formula & symmetry & method & static dielectric constant ε_0 \\
\hline
Na5Fe3Sb2O10 & P1 & ML-r²SCAN+U, with HSE06's ε∞ & 15.1 \\
LaPN2 & C2/c & ML-DFT (r2SCAN) & 15.2 \\
Rb2NaGaO3 & Aem2 & ML-r²SCAN+U and HSE06 & 9.2 \\
Ca4Hf2Mg8ZrSe6S12 & P-1 & ML-r²SCAN and r²SCAN+rVV10 & 20.6 \\
MnZn2Sb2N2O9 & P-1 & ML-r²SCAN+U, with HSE06's ε∞ & 10.3 \\
Mg15PtS16 & Im-3m & ML-DFT (r2SCAN) & 16.5 \\
AgMoF5 & Aem2 & ML-r²SCAN+U and HSE06 & 6.6 \\
BiSr2InO6 & P-1 & ML-DFT (r2SCAN) & 18.2 \\
LiLa3Mn3SnS10 & P63 & ML-DFT (r2SCAN) & 17.9 \\
RbLaZnTe3 & Cmcm & ML-r²SCAN and r²SCAN+rVV10 & 11.4 \\
SnTe3O8 & Immm & ML-DFT (r2SCAN) & 23.8 \\
AgScSi2O6 & C2/c & ML-hybrid DFT (HSE06) & 9.9 \\
Cr5O12 & Pbcn & ML-r²SCAN+U, with HSE06's ε∞ & 8.6 \\
SnPTe3F6 & C2/m & ML-r²SCAN and r²SCAN+rVV10 & 14.7 \\
TeS3O9 & P63/m & ML-DFT (r2SCAN) & 10.3 \\
LiSrAl3N4 (strontium lithium nitridoaluminate) & P-1 & ML-DFT (r2SCAN) & 13.7 \\
Ba2CuMo2SO12 & Cmcm & ML-r²SCAN+U and HSE06 & 12.0 \\
In2P3N7 & Cmc21 & ML-r²SCAN and HSE06 & 17.5 \\
Er2B2O5Cl2 & Pbam & ML-DFT (r2SCAN) & 7.1 \\
perovskite LaErO3 & - & ML-r²SCANh & 33.6 \\
Mg2GaNbN4 & Pmn21 & ML-DFT (r2SCAN) & 10.3 \\
Ca2GaOsO6 & I4/mmm & ML-r²SCAN+U and HSE06 & 23.0 \\
NiSnF6 & R-3 & ML-DFT (r2SCAN) & 4.99 \\
Ba3Gd2Ge3O12 & P21/c & ML-DFT (r2SCAN) & 13.0 \\
Zn2AlCr3Se8 & R-3m & ML-r²SCAN and HSE06 & 11.5 \\
SrSe2O6F2 & P-3 & ML-r²SCAN+rVV10 and HSE06 & 5.26 \\
K2Ti2O5 (potassium dititanate) & I41 & ML-DFT (r2SCAN) & 14.9 \\
HfSn2P4S12 & Ima2 & ML-DFT (r2SCAN) & 15.5 \\
Ba3O2(O2) & Imm2 & ML-r²SCAN, with HSE06's ε∞ & 20.7 \\
C13H10N2O4 & P21 & ML-DFT (r2SCAN) & 4.26 \\
half-Heusler TaPtGa & - & ML-DFT (r2SCAN) & 24.5 \\
Ba3Ca2TeS4 & Amm2 & ML-r²SCAN and r²SCAN+rVV10 & 12.4 \\